Values estimated by a neural network for known or invented materials (not calculations):

Q: What does ML-r²SCAN+rVV10 with HSE06 band edges give for a substitutional N impurity at the S site (NS) in Bi7 In1 S12 (Pm, monoclinic) (remark: further charges may be stable)?
A: The transition level above valence band (+1/0) is 0.3 eV.

Task: estimate the ML-r²SCAN+rVV10 with HSE06 band edges result for a Cr antisite on the Ra site (CrRa) in Cr2 Ra3 S6 (R-3c, rhombohedral) (remark: further charges may be stable).
Answer: transition level above valence band (+1/0) 0.8 eV

Task: estimate the ML-DD-RSH-CAM result for La on Ca's site in CaIn2O4 (Fd-3m) (remark: further charges may be stable).
Answer: transition level above valence band (+1/0) 5.0 eV

Q: What does ML-HSE06 hybrid DFT give for a native O interstitial (O_i) in Cs1 O12 Ta3 Te2 (P-3m1, trigonal) (remark: further charges may be stable)?
A: The transition level above valence band (+1/0) is 1.5 eV.

Task: estimate the ML-r²SCAN with HSE06 band edges result for O on Br's site in Ac2NBr3 (Ibam) (remark: further charges may be stable).
Answer: transition level above valence band (+1/0) 1.2 eV

Q: What does ML-DD-RSH-CAM give for the S vacancy (VS) in Ag1 P1 S4 Zn1 (Pna21, orthorhombic) (remark: further charges may be stable)?
A: The transition level above valence band (+1/0) is 1.1 eV.

Q: What does ML-r²SCAN with HSE06 band edges give for a Br antisite on the H site (BrH) in Br1 H1 O1 Sn1 (I-4, tetragonal) (remark: further charges may be stable)?
A: The transition level above valence band (+1/0) is 1.0 eV.

Task: estimate the ML-r²SCAN with HSE06 band edges result for a H interstitial defect (H_i) in Cd2 K14 O9 (P-3, trigonal) (remark: further charges may be stable).
Answer: transition level above valence band (+1/0) 2.5 eV

Task: estimate the ML-DD-RSH-CAM result for an As antisite on the In site (AsIn) in Al2 As3 In1 (Cc, monoclinic) (remark: further charges may be stable).
Answer: transition level above valence band (+1/0) 1.0 eV

Task: estimate the ML-HSE06 hybrid DFT result for a substitutional Mg impurity at the Ga site (MgGa) in B1 Ga7 N8 (Cm, monoclinic) (remark: further charges may be stable).
Answer: transition level above valence band (+1/0) 0.1 eV

Task: estimate the ML-HSE06 hybrid DFT result for a substitutional B impurity at the O site (BO) in Ag2 O3 (Fdd2, orthorhombic) (remark: further charges may be stable).
Answer: transition level above valence band (+1/0) 1.3 eV

Task: estimate the ML-r²SCAN with HSE06 band edges result for a Cd antisite on the Cu site (CdCu) in Cd1 Cu2 Ge1 Se4 (I-42m, tetragonal) (remark: further charges may be stable).
Answer: transition level above valence band (+1/0) 0.8 eV